Approximate values from a learned model (not first-principles results)

Lu2O3 in Ia-3, F on O's site by ML-DD-RSH-CAM (remark: further charges may be stable) -> donor level (+1/0) above Ev 6.2 eV
orthorhombic Ac2 Te3 in Fddd, orthorhombic, Va_{Te} center by ML-DD-RSH-CAM (remark: further charges may be stable) -> donor level (+1/0) above Ev 2.0 eV